Note: every value here is a machine-learned estimate of the named method's result; none was calculated or measured. Some random noise has been added.

The pair binding strength (energy by which the neutral pair lies below its separate neutral constituents) that ML-predicted HSE06 assigns to the 1NN complex of the B_i defect with As on the Y sublattice in Y2O3 is about 3.3 eV.
The pairwise binding energy for a single Y atom replacing Ca immediately neighbouring substitutional Be on the Ca site in CaF2 (remark: all defects neutral), according to ML-predicted HSE06, is 1.68 eV.
Result for the defect formed when a single Mo vacancy captures an extra Zn atom on the monolayer in monolayer MoTe2, ML-predicted HSE06 level, binding energy (separated minus paired, all defects neutral): 2.9 eV.
ML-predicted HSE06 puts the defect-pair binding energy (all species neutral, positive for attraction) for the Cu interstitial and Bi occupying one Te site side by side in zinc-blende ZnTe at 2.26 eV.
We consider B on the Ge sublattice paired with the Ru_Ge substitutional defect at nearest-neighbour distance in GeO2 (P3121), for which the ML-predicted HSE06 binding energy (energy released when two neutral defects form a neutral pair) is 2.7 eV.
Method: ML-predicted HSE06; property: pair stabilization energy (energy saved by combining two neutral defects into a neutral complex); structure: the nearest-neighbour configuration of substitutional Nb on the Ca site and interstitial Ti in fluorite CaF2; value: 1.1 eV.
System: vanadium occupying one Sc site in the first coordination shell of the V_O defect in bixbyite Sc2O3; functional: ML-predicted HSE06; binding energy (separated minus paired, all defects neutral): 0.08 eV.
Note on the first-neighbour pair formed by the In_Zn substitutional defect and one Ti atom in place of a host Zn atom in zinc-blende ZnTe: binding energy (drop in energy from two distant neutral defects to one neutral pair) with ML-predicted HSE06 is about 0.7 eV.
For an extra O atom between lattice sites with substitutional Te on the O site as its nearest neighbour in Cu2O, the ML-predicted HSE06 neutral binding energy (referenced to the two isolated neutral defects, positive if pairing is favoured) is -0.4 eV.
ML-predicted HSE06 neutral-pair binding energy for a defect pair in quartz-type GeO2 with La substituting for Ge next to the Si-on-O substitution: 2.1 eV.
Question: For a single Cl adatom and a single Cu adatom in adjacent positions in the monolayer MoSe2 lattice (remark: all defects neutral), what is the pair binding energy in ML-predicted HSE06? Answer: 3.24 eV.
For InGaAs2 containing a single vanadium atom replacing In and the F-on-As substitution as nearest neighbours, the pair binding strength (energy by which the neutral pair lies below its separate neutral constituents) expected from ML-predicted HSE06 is 0.4 eV.
Property: association energy (energy released on pairing, with all species neutral); system: the nearest-neighbour configuration of an interstitial Ti atom and Al occupying one Sn site in SnO (P4/nmm); ML-predicted HSE06 value: about 0.3 eV.
If ML-predicted HSE06 is used for litharge-type SnO with Ga on the Sn sublattice sitting right next to Sr occupying one Sn site, the resulting pair binding energy (energy of the isolated neutral defects minus that of the neutral pair) is 1.0 eV.
